Surrogate-model predictions for real and hypothetical materials (not calculations):

ML-DFT (r2SCAN) run on Nb3Fe20B6 (Fm-3m) (remark: without LO-TO splitting) finished: top zone-centre optical mode = 598 cm-1